Estimates, from a fitted model

ML-estimated elastic stiffness c_11 [GPa]
LiBr$_{0.98}$Cl$_{0.02}$ (Fm-3m): 39.8
RbNiI$_3$: 27.6
Ta$_{0.06}$V$_{0.94}$ (Im-3m): 233
Rh$_{0.06}$Mo$_{0.94}$: 424
CsMn$_2$Br$_5$: 27.6
Rh$_{2.736}$Pt$_{0.304}$Al$_{0.88}$Ta$_{0.08}$: 313
Ni$_2$MnAg: 155
Zr(CrTe$_4$)$_2$ (P2$_1$3): 76
La$_{0.95}$Nd$_{0.05}$Ru$_4$Sb$_{12}$: 175
Al$_{0.8}$Co$_{6.26}$Ni$_{0.06}$W$_{0.88}$: 282
CoSnMo$_3$: 313
SmGe0.334Si1.336: 148
MnClF: 84
AgIn$_{1.98}$Au$_{0.02}$Se$_3$Br: 41.2
Nd3Ga0.3Co0.7Br0.905O0.1 (Pm-3m): 76
Li3Ca3SbF12: 87
HoAl$_2$P$_3$: 147
CsRbCl$_2$: 36.9
Y$_{0.56}$Ru$_{0.44}$: 146
YNi$_2$Sb$_2$C: 211
Tm$_2$In$_3$: 99
Os$_{0.28}$Ru$_{0.72}$: 622
FeAsO$_3$: 134
BaMg$_2$N$_2$: 155